These calculated values have been blurred a little, so none is exact

{"formula": "cubic diamond (carbon)", "case": "pair made of a substitutional S impurity and a substitutional Ge impurity (SC–GeC)", "xc": "approximate HSE06", "transition level above valence band (+1/0) [eV]": 3.64}
{"formula": "β-gallium oxide", "case": "pair made of a Ga-site vacancy and Mg at the Ga position (VGa–MgGa)", "xc": "approximate HSE06", "remark": "Mg_Ga–v_Ga(0) can rearrange into a lower defect; Mg_Ga–v_Ga can rearrange into a lower defect; v_Ga can rearrange into a lower defect", "binding energy (positive if they attract) (between neutral defects) [eV]": 0.77}